Estimated by a model fitted to DFT

| Crystal | Functional | Remark | Work of separation per unit area [J/m2] |
|---|---|---|---|
| AlB2-type yttrium disilicide (112̄0)/cubic lithium sulfide (110) junction | estimated r2SCAN+rVV10 | this method failed a lab check: work of separation | 0.5 |
| orthorhombic zirconium digermanide (010)/rock-salt holmium arsenide (100) junction | estimated r2SCAN+rVV10 | - | 1.6 |